Task: estimate the ML-r²SCAN result for the (001) surface plane of monoclinic La3GdCa4O10 (P2_1/c, monoclinic).
Answer: specific surface energy 1.0 J m⁻²